## Ga0.875In0.125N/In0.125Al0.625Ga0.25N heterostructure grown on Al0.1875Ga0.8125N(0001)
ML-HSE06+SOC results
remark: this method failed a lab check
CBM of In0.125Al0.625Ga0.25N relative to In0.125Ga0.875N: 0.69 eV

## ScIr2/CdZnTe2(001) metal-semiconductor junction
ML-r2SCAN with HSE06 band edges results
remark: this method failed a lab check
φ_Bn: 0.58 eV